ML estimates for real and hypothetical materials (not simulated directly).

ML-HSE06 + spin-orbit coupling run on Si0.78125Ge0.21875/Ge on Si(001) (remark: this method failed a lab check) finished: conduction band lineup (second layer measured from the first layer) = 0.3 eV
ML-HSE06 + spin-orbit coupling run on GaAs0.8125P0.1875/In0.3125Al0.6875As0.25P0.75 on GaAs0.4375P0.5625(001) (remark: this method failed a lab check) finished: conduction band lineup (second layer measured from the first layer) = -0.3 eV
ML-HSE06 + spin-orbit coupling run on Hg0.4375Mg0.5625S0.375Se0.625/Hg0.375Cd0.625S0.875Te0.125 heterojunction, pseudomorphic on Hg0.375Cd0.625S(001) (remark: this method failed a lab check) finished: conduction band lineup (second layer measured from the first layer) = -0.4 eV
ML-HSE06 + spin-orbit coupling run on Al0.125In0.875P/In0.25Al0.75As0.875Sb0.125 heterojunction, pseudomorphic on InP(001) (remark: this method failed a lab check) finished: conduction band lineup (second layer measured from the first layer) = 0.4 eV
ML-HSE06 + spin-orbit coupling run on Zn0.25Cd0.5Mg0.25Te/Mg0.1875Cd0.8125Te heterojunction, pseudomorphic on Hg0.625Zn0.375Te(110) (remark: this method failed a lab check) finished: conduction band lineup (second layer measured from the first layer) = -0.1 eV
ML-HSE06 + spin-orbit coupling run on In0.125Al0.875As/In0.1875Ga0.8125As on GaAs(001) (remark: this method failed a lab check) finished: conduction band lineup (second layer measured from the first layer) = -0.3 eV
ML-HSE06 + spin-orbit coupling run on Mg0.375Hg0.625Se/ZnTe heterojunction, pseudomorphic on InAs0.6875P0.3125(001) (remark: this method failed a lab check) finished: conduction band lineup (second layer measured from the first layer) = 1.7 eV
ML-HSE06 + spin-orbit coupling run on Ga0.75In0.25Sb/AlSb0.6875As0.3125 heterojunction, pseudomorphic on In0.625Al0.375As(001) (remark: this method failed a lab check) finished: conduction band lineup (second layer measured from the first layer) = 0.2 eV
ML-HSE06 + spin-orbit coupling run on In0.6875Al0.125Ga0.1875As0.5Sb0.5/GaSb heterojunction, pseudomorphic on In0.375Al0.625As(001) (remark: this method failed a lab check) finished: conduction band lineup (second layer measured from the first layer) = 0.5 eV
ML-HSE06 + spin-orbit coupling run on Cd0.8125Zn0.1875Se/Ga0.25In0.75P heterojunction, pseudomorphic on GaSb(001) (remark: this method failed a lab check) finished: conduction band lineup (second layer measured from the first layer) = 0.1 eV
ML-HSE06 + spin-orbit coupling run on Ga0.9375In0.0625As/GaP0.4375As0.5625 heterojunction, pseudomorphic on GaAs(001) (remark: this method failed a lab check) finished: conduction band lineup (second layer measured from the first layer) = 0.3 eV
ML-HSE06 + spin-orbit coupling run on Ga0.6875In0.3125As/Hg0.25Zn0.75S0.875Te0.125 heterojunction, pseudomorphic on InP(001) (remark: this method failed a lab check) finished: conduction band lineup (second layer measured from the first layer) = 0.2 eV